Approximate values: calculated results with some random noise added.

If you need the (-/3-) charge transition level above the VBM for Si on Hf's site next to Y on Hf's site in HfO2 (Pca21), approximate PBE0 gives 5.44 eV.
For the (+/0) charge transition level above the VBM of a fluorine atom occupying an oxygen lattice site in monoclinic hafnium dioxide (P21/c), approximate PBE0 yields about 6.20 eV.
At the approximate HSE06 level, the (+/0) charge transition level above the VBM for the zirconium-yttrium pair (Zr_Al–Y_Al) in aluminium nitride (AlN) is about 4.42 eV.
For the vacancy-oxygen pair (V_B–O_N) in hexagonal boron nitride, the approximate HSE06 (0/-) charge transition level above the VBM is about 2.33 eV.
As for the vacancy-gallium pair (V_N–Ga_Al) in aluminium nitride (AlN), the (0/-) charge transition level above the VBM with approximate PBE0 comes out at about 5.25 eV.
Note on the fluorine-titanium pair (F_i–Ti_Hf) in baddeleyite-type hafnium dioxide (remark: the host may rearrange around Ti_Hf–F_i(0); Ti_Hf–F_i can rearrange into a lower defect): (0/-) charge transition level above the VBM with approximate r²SCAN is 0.5 eV.
Estimated (0/2-) charge transition level above the VBM for B on C's site next to interstitial H in 4H-SiC (P63mc) (approximate r²SCAN): about 2.61 eV.
The approximate HSE06 result for the (2+/0) charge transition level above the VBM of the hydrogen-aluminum pair (H_i–Al_Zn) in indium gallium zinc oxide (InGaZnO4) (P2/m, ordered alloy) (remark: at or just beyond a band edge in HSE06) is 2.86 eV.
Question: For the vacancy-sulfur pair (V_O–S_O) in monoclinic gallia (remark: S_O–v_O(+6) may not be converged; the host may rearrange around S_O–v_O(+6)), what is the (6+/4+) charge transition level above the VBM in approximate r²SCAN? Answer: about -1.05 eV.
Approximate HSE06 | B on C's site next to Ge on C's site in C (Fd-3m) | (0/-) charge transition level above the VBM | 1.1 eV
The approximate PBE0 data give the (0/-) charge transition level above the VBM for Ta on Hf's site next to a vacancy of Hf in HfZrO4 (Pc, an ordered alloy) (remark: the host may rearrange around Ta_Hf–v_Hf(0)) as 2.57 eV.
